Surrogate-model predictions

P63/mmc Ti3SiC2(0001) on P63/mmc Os(0001); ML-predicted r2SCAN+rVV10; interfacial work of separation: 5.55 J m-2
film of hexagonal YCu$_5$ (0001) on orthorhombic Ru$_4$Si$_3$ (010); ML-predicted r2SCAN+rVV10; interfacial work of separation: 3.62 J m-2
film of tetragonal TiH$_2$ (101) on tetragonal ZnSiAs$_2$ (101); ML-predicted r2SCAN+rVV10 (remark: this method failed a lab check: work of separation); interfacial work of separation: 0.91 J m-2
Pnma IrSi(010) on Fm-3m TaC(100); ML-predicted r2SCAN+rVV10; interfacial work of separation: 2.48 J m-2
Pt(001) on B-ended ZrB2(0001) (aluminium diboride structure); ML-predicted r2SCAN+rVV10 (remark: this method has passed no lab check, and failed one on pairs that react); interfacial work of separation: 5.03 J m-2
Fm-3m Pt(100) on Fd-3m Ge(100); ML-predicted r2SCAN+rVV10 (remark: this method failed a lab check: work of separation); interfacial work of separation: 4.37 J m-2
film of hexagonal TaSi$_2$ (10$\bar{1}$0) on cubic PbF$_2$ (110); ML-predicted r2SCAN+rVV10 (remark: this method failed a lab check: work of separation); interfacial work of separation: 1.3 J m-2
P6/mmm YSi2(10-10) on Fm-3m Rb2SnCl6(110); ML-predicted r2SCAN+rVV10 (remark: this method failed a lab check: work of separation); interfacial work of separation: 0.28 J m-2
film of orthorhombic ZrSi (001) on orthorhombic Mo$_2$C (010); ML-predicted r2SCAN+rVV10; interfacial work of separation: 4.1 J m-2
film of cubic LiZn (111) on rhombohedral SbI$_3$ (0001); ML-predicted r2SCAN+rVV10 (remark: this method failed a lab check: work of separation); interfacial work of separation: 1.16 J m-2
α-cristobalite-structured SiO$_2$ (111) covered by Pt (111); ML-predicted r2SCAN+rVV10 (remark: this method failed a lab check: a work of adhesion's change between two substrates); interfacial work of separation: 0.67 J m-2
film of hexagonal Zr (0001) on trigonal CaMg$_2$As$_2$ (0001); ML-predicted r2SCAN+rVV10 (remark: this method failed a lab check: work of separation); interfacial work of separation: 1.5 J m-2
film of tetragonal Zr$_2$Ni (110) on rhombohedral LiRhO$_2$ (0001); ML-predicted r2SCAN+rVV10 (remark: this method failed a lab check: work of separation); interfacial work of separation: 1.65 J m-2
film of hexagonal TaSi$_2$ (0001) on tetragonal TlInTe$_2$ (110); ML-predicted r2SCAN+rVV10 (remark: this method failed a lab check: work of separation); interfacial work of separation: 1.36 J m-2
Fd-3m LiZn(100) on Fm-3m Cu(110); ML-predicted r2SCAN+rVV10; interfacial work of separation: 2.55 J m-2
film of tetragonal AlInAs$_2$ (100) [zincblende (110)] on tetragonal Cu$_2$ZnSiTe$_4$ (001); ML-predicted r2SCAN+rVV10; interfacial work of separation: 0.51 J m-2
SrF$_2$ (111) covered by Re (0001); ML-predicted r2SCAN+rVV10 (remark: this method failed a lab check: a work of adhesion's change between two substrates); interfacial work of separation: 0.47 J m-2
Re(0001) on TaB(111) (CrB structure); ML-predicted r2SCAN+rVV10 (remark: this method has passed no lab check, and failed one on pairs that react); interfacial work of separation: 5.12 J m-2
V$_2$C (110) covered by AgMg (110); ML-predicted r2SCAN+rVV10 (remark: this method has passed no lab check, and failed one on pairs that react); interfacial work of separation: 2.63 J m-2
film of tetragonal CuInS$_2$ (110) on tetragonal CuGaSe$_2$ (110); ML-predicted r2SCAN+rVV10; interfacial work of separation: 1.24 J m-2
P4/mbm Hf3Si2(100) on P21/c LaVO4(001); ML-predicted r2SCAN+rVV10 (remark: this method failed a lab check: work of separation); interfacial work of separation: 2.63 J m-2
film of hexagonal TiB$_2$ (10$\bar{1}$1) on orthorhombic BaPd (010); ML-predicted r2SCAN+rVV10; interfacial work of separation: 1.43 J m-2
film of L12 ThRh$_3$ (111) on hexagonal Ti (0001); ML-predicted r2SCAN+rVV10; interfacial work of separation: 5.02 J m-2
film of tetragonal MoSi$_2$ (001) on orthorhombic Mo$_2$C (111); ML-predicted r2SCAN+rVV10; interfacial work of separation: 4.19 J m-2